AuGeAs (C2), Se on As's site
functional: ML-DFT-HSE06
remark: further charges may be stable
transition level above valence band (+1/0): 0.42 eV

Zn2SnSiP4 (I-4), Li on Zn's site
functional: ML-DFT-HSE06
remark: further charges may be stable
transition level above valence band (+1/0): 0.03 eV

Cd$_2$Mg$_2$Te$_3$Se (C2, No. 5), point defect Pr$_\text{Cd}$
functional: ML-DD-RSH-CAM
remark: further charges may be stable; 4f levels left out
transition level above valence band (+1/0): 2.63 eV

Ti$_5$ZrMg$_4$O$_{16}$ (Cm, No. 8), point defect Ti$_\text{i}$
functional: ML-DFT-HSE06
remark: further charges may be stable
transition level above valence band (+1/0): 4.28 eV

Ca$_5$OS$_4$ (C2/m, No. 12), point defect F$_\text{O}$
functional: ML-r²SCAN with HSE06 band edges
remark: further charges may be stable
transition level above valence band (+1/0): 3.68 eV

In$_2$Al$_9$Te$_3$P$_9$ (P-1, No. 2), point defect Te$_\text{Al}$
functional: ML-DD-RSH-CAM
remark: further charges may be stable
transition level above valence band (+1/0): 0.82 eV

Al$_2$Mn$_2$SeS$_3$ (C2, No. 5), point defect S$_\text{Al}$
functional: ML-DFT-HSE06
remark: further charges may be stable
transition level above valence band (+1/0): 0.53 eV

Be2SnSiAs4 (I-4), Se on As's site
functional: ML-DFT-HSE06
remark: further charges may be stable
transition level above valence band (+1/0): 1.21 eV

Cd3ZnTe4 (P-43m), Te on Cd's site
functional: ML-DD-RSH-CAM
remark: further charges may be stable
transition level above valence band (+1/0): 0.64 eV

RhAs2 (P21/c), Se on As's site
functional: ML-r²SCAN with HSE06 band edges
remark: further charges may be stable
transition level above valence band (+1/0): 0.58 eV

Hg$_2$Cd$_4$Cs$_9$P$_3$S$_{18}$ (Pmn2$_1$, No. 31), point defect V$_\text{S}$
functional: ML-DD-RSH-CAM
remark: further charges may be stable
transition level above valence band (+1/0): 1.48 eV

TiLaBO$_5$ (P2, No. 3), point defect Zr$_\text{La}$
functional: ML-DD-RSH-CAM
remark: further charges may be stable
transition level above valence band (+1/0): 4.62 eV

HgAg$_2$SiS$_4$ (Pmn2$_1$, No. 31), point defect N$_\text{Si}$
functional: ML-DFT-HSE06
remark: further charges may be stable
transition level above valence band (+1/0): 0.91 eV

HgCu$_2$GeS$_4$ (I-42m, No. 121), point defect La$_\text{Hg}$
functional: ML-r²SCAN with HSE06 band edges
remark: further charges may be stable
transition level above valence band (+1/0): 1.08 eV

Zn$_2$Sr$_2$As$_3$ (C2/m, No. 12), point defect Si$_\text{As}$
functional: ML-DFT-HSE06
remark: further charges may be stable
transition level above valence band (+1/0): 0.01 eV

Mg$_5$BaAs$_4$ (P-3m1, No. 164), point defect Se$_\text{As}$
functional: ML-r²SCAN with HSE06 band edges
remark: further charges may be stable
transition level above valence band (+1/0): 1.38 eV

Bi$_2$Se$_2$S (R3m, No. 160), point defect Si$_\text{Bi}$
functional: ML-DFT-HSE06
remark: further charges may be stable
transition level above valence band (+1/0): 1.03 eV

B$_4$C (R-3m, No. 166), point defect H$_\text{i}$
functional: ML-r²SCAN with HSE06 band edges
remark: further charges may be stable
transition level above valence band (+1/0): 2.31 eV

Sr2V2O7 (C2/c), interstitial H
functional: ML-r²SCAN with HSE06 band edges
remark: further charges may be stable
transition level above valence band (+1/0): 3.30 eV

UCeO$_5$ (C2/c, No. 15), point defect V$_\text{U}$
functional: ML-r²SCAN with HSE06 band edges
remark: further charges may be stable
transition level above valence band (+1/0): 1.25 eV

Cd2P2Se6 (R-3), Sb on Se's site
functional: ML-r²SCAN+rVV10 with HSE06 band edges
remark: further charges may be stable
transition level above valence band (+1/0): 0.55 eV

SnZnCu$_2$Se$_4$ (I-4, No. 82), point defect V$_\text{Sn}$
functional: ML-DFT-HSE06
remark: further charges may be stable
transition level above valence band (+1/0): 0.42 eV

Ca7Zr(BO3)6 (R-3), O vacancy
functional: ML-r²SCAN with HSE06 band edges
remark: further charges may be stable
transition level above valence band (+1/0): 3.67 eV

Ca$_5$Ge$_3$O$_{11}$ (P-1, No. 2), point defect N$_\text{O}$
functional: ML-DFT-HSE06
remark: further charges may be stable
transition level above valence band (+1/0): 0.62 eV

Ag2BeGeSe4 (I-4, #82), Sb substituting for Ge
functional: ML-DFT-HSE06
remark: further charges may be stable
transition level above valence band (+1/0): 1.04 eV

K4SiSe2S2 (P21212), N on Si's site
functional: ML-DFT-HSE06
remark: further charges may be stable
transition level above valence band (+1/0): 1.32 eV

UScSe$_4$ (P2/m, No. 10), point defect H$_\text{i}$
functional: ML-r²SCAN+rVV10 with HSE06 band edges
remark: further charges may be stable
transition level above valence band (+1/0): 1.01 eV

BaO (P6$_3$/mmc, No. 194), point defect Li$_\text{i}$
functional: ML-r²SCAN with HSE06 band edges
remark: further charges may be stable
transition level above valence band (+1/0): 3.79 eV

WAlLa$_2$N$_5$ (P2$_1$2$_1$2$_1$, No. 19), point defect Fe$_\text{La}$
functional: ML-DFT-HSE06
remark: further charges may be stable
transition level above valence band (+1/0): 0.17 eV

Mg$_4$Se$_3$S (Pmn2$_1$, No. 31), point defect Ti$_\text{Mg}$
functional: ML-r²SCAN+rVV10 with HSE06 band edges
remark: further charges may be stable
transition level above valence band (+1/0): 2.30 eV

CaO (Fm-3m, No. 225), point defect Cl$_\text{O}$
functional: ML-DD-RSH-CAM
remark: further charges may be stable
transition level above valence band (+1/0): 6.58 eV

orthorhombic W$_3$Sc$_2$O$_{12}$, point defect Zr$_\text{Sc}$
functional: ML-r²SCAN with HSE06 band edges
remark: further charges may be stable
transition level above valence band (+1/0): 4.87 eV